Estimates for ideal, clean interfaces

surrogate r2SCAN+rVV10 gives NbGa3(112) (I4/mmm) on a ScNbO4(110) (P2/c) substrate (remark: this method failed a lab check: work of separation) a work of separation W_sep of 0.9 J/m^2. surrogate r2SCAN+rVV10 predicts that P63/mmc NiSb(10-10) on I4/mmm TaNi2(001) has a work of separation W_sep of 2.8 J/m^2. surrogate r2SCAN+rVV10 gives IrAs3(100) (Im-3) on a Nb2Se9(001) (P-1) substrate a work of separation W_sep of 1.1 J/m^2. surrogate r2SCAN+rVV10 predicts that Ru(10-10) (P63/mmc) on a BaMoO3(100) (Pm-3m) substrate has a work of separation W_sep of 2.9 J/m^2.